Ba₂AuAl₃ (P6₃/mmc) by ML-r2SCAN meta-GGA -> bulk modulus 46.2 GPa
P63/mmc WSe2(0001) on Pm-3m SrTiO3(110) by ML-r²SCAN+rVV10 (remark: this method failed a lab check) -> work of separation 0.32 J/m²
Pb(001)/YAlO₃(100) by ML-r²SCAN+rVV10 (remark: this method failed a lab check) -> work of separation 0.55 J/m²
AlP₃ (Im3̄) by ML-r²SCANh -> estimated band gap 0.06 eV
CuMg7Zn8Be15AlTe32 (P-42m), Li on Be's site by an ML model of the study of a defect (r²SCAN, against HSE06's band edges, with one trapped carrier's self-interaction removed) (remark: further charges may be stable) -> defect's formation energy in mid-gap, under the growth that favours it -0.29 eV
Ca₅Si₂Po₂ (Cmce) by ML-r2SCAN meta-GGA -> bulk modulus 40.1 GPa
film of TaNi₂(001) on Ba₅Ta₄O₁₅(0001) by ML-r²SCAN+rVV10 with HSE06 band edges (remark: this method failed a lab check) -> electron barrier 0.41 eV
CsVWO₆ (Ima2) by ML-r²SCAN+rVV10 -> estimated band gap 2.63 eV
Rb₂CuBr₂Cl₂ (Cmce), at T = 300 K by ML-r²SCAN+rVV10 -> isotopically pure lattice thermal conductivity 0.65 W/(m K)
Cu2CdGeS4 (P21), Cd and Cu on each other's sites, charge: 0 by ML-r2SCAN meta-GGA -> energy to exchange two nearby atoms 0.31 eV
CdMn2Cl6 (P-31m) by ML-r²SCAN+U+rVV10 -> mean electron mass 0.52 m_e
CaRh₄O₈ (R3̄m) by ML-r2SCAN meta-GGA -> shear modulus 45.7 GPa
(310) La₂GaBiO₆ surface (I4/m) by an ML model of the study of adsorption in HSE06+D4 (starting from r²SCAN's structures) -> adsorption energy of H by HSE06+D4 -0.03 eV
Sm3InO6 (Pnnm) by ML-r2SCAN meta-GGA -> hole mass 2.97 m_e
ZnSiLa₂ (I4̄2d) by ML-r²SCAN+rVV10 -> estimated band gap 0.00 eV
WC/Ge(100) Schottky contact by ML-r²SCAN with HSE06 band edges (remark: this method failed a lab check) -> electron barrier 0.56 eV
CaNiOs2O8 (Cmmm), (041) surface by ML-r2SCAN meta-GGA -> surface energy 0.78 J/m2
melt-quenched amorphous Si₃₁Sb₃₄S₃₅ by an ML model of a learned potential -> density 3.46 g/cm³
Ba₃BiPd₂O₉ (C2/c) by ML-HSE06 hybrid DFT -> estimated band gap 0.11 eV
GaMn₄O₈ (C2/m) by ML-r²SCAN+U -> energy of formation -1.94 eV/atom
Fe/SiGe(110) Schottky contact by ML-r²SCAN with HSE06 band edges (remark: this method failed a lab check) -> electron barrier 0.64 eV
MgGeN₂(010)/CaTiO₃(010) stack by ML-r²SCAN+rVV10 with HSE06 band edges -> valence offset (film less substrate) 1.07 eV
Ca₂Mg₂Zn₃Cu₆Au₆ (Pmn2₁) by ML-r²SCANh -> energy of formation -0.36 eV/atom
In0.9375Al0.0625As0.9375Sb0.0625/MgS on Zn0.25Cd0.75Se(001) by ML-HSE06+SOC (remark: this method failed a lab check) -> hole barrier from the first layer into the second 2.26 eV
a-Ti₅₉Ir₃₃Pt₈ by ML-r2SCAN meta-GGA (remark: a learned potential made the glass; the modulus is about 15% above a fully relaxed glass's) -> Young's modulus 130 GPa
YNi₅Ge₂ (Immm), neutral missing Ge atom, μ_Ge at the Ge-rich limit by ML-r2SCAN meta-GGA -> defect formation energy 2.80 eV
CaMn₂(P₂O₇)₂ (P1) by ML-r²SCAN+U and HSE06 -> electronic permittivity 2.97
(131) Ba₂YN₃ surface (C2/m) by ML-r2SCAN meta-GGA -> ionization energy 2.04 eV
crystalline HfTiC₂ electrode on a-ZrO₂ by ML-r2SCAN meta-GGA (remark: a learned potential made the glass) -> unrelaxed work of separation 2.05 J/m²
TcAg2Zn (R-3m), (10-17) surface by ML-r2SCAN meta-GGA -> work function 4.35 eV
Li₃TiGa₆Se₁₇ (Fd3̄m) by ML-r2SCAN meta-GGA -> bulk modulus 47.1 GPa
In₀.₃₁₂₅Ga₀.₆₈₇₅P₀.₁₂₅Sb₀.₈₇₅/AlSb heterostructure on GaSb(001) by ML-HSE06+SOC (remark: this method failed a lab check) -> electron barrier from the first layer into the second 0.64 eV